This document contains no calculations or measurements, only machine-learned estimates of what each named method would give. Some random noise has been added.

Evaluating the segregation energy per atom (most stable interface position minus a position inside the semiconductor) for the YPd3 (relaxed from COD 1522384)/Si(100) interface with interstitial tungsten (remark: an idealized interface) with ML-predicted r2SCAN meta-GGA gives -2.5 eV.
With exchange and correlation described by ML-predicted r²SCAN+rVV10, the relaxed adhesion energy (work per area to split the interface, minimized over which surface keeps the impurity) for the NiAl(110)/fluorite-structured CoSi2(110) stack with oxygen at a dose of 4.2e14 cm^-2 between the layers (remark: this method has passed no lab check, and failed one on pairs that react) is 2.1 J/m².
In this work, the work of separation (relaxed separated slabs minus the joined interface, per unit area, with the impurity on its preferred side) for Sr(001) in contact with rock salt-structured ZrN(110) across an interface containing nitrogen impurities at 1.3e15 cm⁻² (remark: not checked against measurements) at the ML-predicted r2SCAN meta-GGA level is 2.9 J/m².
For As on Si's site next to interstitial Fe in diamond cubic Si (Fd-3m), the association energy (energy released on pairing) for neutral defects expected from ML-predicted HSE06 hybrid DFT is 0.5 eV.
For the relaxed separation energy per unit area of Ga(010) on fluorite-structured ThO2(110) with a sheet density of 2.7e14 fluorine atoms per cm² trapped beneath the film (remark: this method failed a lab check: a work of adhesion's change between two substrates), ML-predicted r²SCAN+rVV10 yields 1.4 J/m².
Our ML-predicted r2SCAN meta-GGA estimate of the work of adhesion (energy per area to part the interface into relaxed surfaces, leaving the impurity where the energy is lower) for an interface holding 4.2e14 atoms/cm² of boron between Cu3Au(111) and Co2Si-structured Ni2Si(101) (remark: not checked against measurements) is 2.55 J/m².
With exchange and correlation described by ML-predicted r2SCAN meta-GGA, the bulk-to-interface segregation energy for tellurium on the Si sublattice sitting between the Ni3Sn4 film and the Si(100) surface (remark: an idealized interface) is -1.8 eV.
For chlorine at an interstitial site at the buried interface of alpha-FeSi2-covered Si(100) (remark: an idealized interface), the segregation energy (energy change on moving the dopant from inside the semiconductor to its most stable interface site) expected from ML-predicted r2SCAN meta-GGA is -3.3 eV.
Note on a single Be4V defect in diamond-cubic Ge (Fd-3m) with one gold atom in an interstitial position attached: trap binding energy (last interstitial only, all species neutral, positive if trapped) with ML-predicted HSE06 hybrid DFT is 4.38 eV.
Our ML-predicted r2SCAN meta-GGA estimate of the segregation energy (minimum dopant energy over interface sites minus its energy within the semiconductor) for aluminum on the Si sublattice at the junction of Tl and Si(100) (remark: an idealized interface) is about -1.3 eV.
For Pd(001) in contact with Sr-ended orthorhombic perovskite-structured SrHfO3(101) across an interface containing a sheet density of 7.5e14 chlorine atoms per cm² (remark: not checked against measurements), the relaxed work of separation at the ML-predicted r2SCAN meta-GGA level of theory is about 0.7 J/m².
Method: ML-predicted r2SCAN meta-GGA; property: impurity-modified work of separation; structure: In(101)/Mn5Si3-structured Ti5Si3(10-10) with 1.3e15 fluorine atoms per square centimetre between film and substrate (remark: not checked against measurements); value: about 0.32 J/m².
The ML-predicted HSE06 hybrid DFT data give the pair binding energy for neutral defects (positive if bound) for the F(O)–Au(Al) center in alpha-alumina (R-3c) as 5.5 eV.
